GaP0.8125As0.1875/Sn0.0625Ge0.9375 heterostructure (substrate: AlP(001)) by ML-HSE06 with spin–orbit coupling (remark: this method failed a lab check) -> E_v(GaAs0.1875P0.8125) - E_v(Ge0.9375Sn0.0625) -1.30 eV
Si0.125Ge0.875/In0.5625Al0.4375P on Ge(110) by ML-HSE06 with spin–orbit coupling (remark: this method failed a lab check) -> E_v(Si0.125Ge0.875) - E_v(In0.5625Al0.4375P) 1.17 eV
Al0.4375Ga0.5625P0.6875Sb0.3125/Al0.3125Ga0.6875As0.9375Sb0.0625 on GaAs(001) by ML-HSE06 with spin–orbit coupling (remark: this method failed a lab check) -> E_v(Al0.4375Ga0.5625P0.6875Sb0.3125) - E_v(Al0.3125Ga0.6875As0.9375Sb0.0625) 0.05 eV
In0.625Al0.3125Ga0.0625P/Zn0.8125Hg0.1875Se heterostructure (substrate: AlAs(001)) by ML-HSE06 with spin–orbit coupling (remark: this method failed a lab check) -> E_v(In0.625Al0.3125Ga0.0625P) - E_v(Hg0.1875Zn0.8125Se) 0.05 eV
GaAs0.4375P0.5625/GaAs0.875Sb0.125 on GaAs0.125P0.875(110) by ML-HSE06 with spin–orbit coupling (remark: this method failed a lab check) -> E_v(GaAs0.4375P0.5625) - E_v(GaAs0.875Sb0.125) -0.66 eV
InP0.8125As0.1875/In0.1875Al0.8125As0.5Sb0.5 heterostructure (substrate: InP(001)) by ML-HSE06 with spin–orbit coupling (remark: this method failed a lab check) -> E_v(InAs0.1875P0.8125) - E_v(In0.1875Al0.8125As0.5Sb0.5) -0.45 eV
Al0.1875Ga0.8125As/In0.1875Al0.1875Ga0.625As on GaAs(110) by ML-HSE06 with spin–orbit coupling (remark: this method failed a lab check) -> E_v(Al0.1875Ga0.8125As) - E_v(In0.1875Al0.1875Ga0.625As) -0.10 eV
In0.1875Al0.0625Ga0.75Sb/Al0.5In0.5Sb heterostructure (substrate: GaP0.0625Sb0.9375(001)) by ML-HSE06 with spin–orbit coupling (remark: this method failed a lab check) -> E_v(In0.1875Al0.0625Ga0.75Sb) - E_v(In0.5Al0.5Sb) 0.11 eV
Al0.875Ga0.125P0.6875Sb0.3125/GaAs0.5625P0.4375 on GaP(001) by ML-HSE06 with spin–orbit coupling (remark: this method failed a lab check) -> E_v(Al0.875Ga0.125P0.6875Sb0.3125) - E_v(GaAs0.5625P0.4375) 0.20 eV
Al0.0625Ga0.9375As0.4375Sb0.5625/Ga0.75In0.25As heterostructure (substrate: InAs0.5625P0.4375(001)) by ML-HSE06 with spin–orbit coupling (remark: this method failed a lab check) -> E_v(Al0.0625Ga0.9375As0.4375Sb0.5625) - E_v(In0.25Ga0.75As) 0.22 eV
Si0.90625Sn0.09375/Si0.25Ge0.75 on Si0.53125Ge0.46875(001) by ML-HSE06 with spin–orbit coupling (remark: this method failed a lab check) -> E_v(Si0.90625Sn0.09375) - E_v(Si0.25Ge0.75) -0.39 eV
Ge0.0625Si0.9375/Ge0.6875Si0.3125 heterostructure (substrate: Si0.15625Ge0.84375(001)) by ML-HSE06 with spin–orbit coupling (remark: this method failed a lab check) -> E_v(Si0.9375Ge0.0625) - E_v(Si0.3125Ge0.6875) -0.30 eV
In0.6875Ga0.3125As0.75P0.25/Al0.5625Ga0.4375As0.4375Sb0.5625 on InP(001) by ML-HSE06 with spin–orbit coupling (remark: this method failed a lab check) -> E_v(In0.6875Ga0.3125As0.75P0.25) - E_v(Al0.5625Ga0.4375As0.4375Sb0.5625) -0.29 eV
Ge0.40625Si0.59375/Si0.0625Ge0.90625Sn0.03125 heterostructure (substrate: Si0.5Ge0.5(001)) by ML-HSE06 with spin–orbit coupling (remark: this method failed a lab check) -> E_v(Si0.59375Ge0.40625) - E_v(Si0.0625Ge0.90625Sn0.03125) -0.60 eV
In0.75Ga0.25As0.8125Sb0.1875/In0.0625Ga0.9375As0.5Sb0.5 on In0.125Al0.875Sb(001) by ML-HSE06 with spin–orbit coupling (remark: this method failed a lab check) -> E_v(In0.75Ga0.25As0.8125Sb0.1875) - E_v(In0.0625Ga0.9375As0.5Sb0.5) -0.24 eV
AlN/In0.0625Al0.3125Ga0.625N heterostructure (substrate: GaN(10−10)) by ML-HSE06 with spin–orbit coupling (remark: this method failed a lab check) -> E_v(AlN) - E_v(In0.0625Al0.3125Ga0.625N) -0.47 eV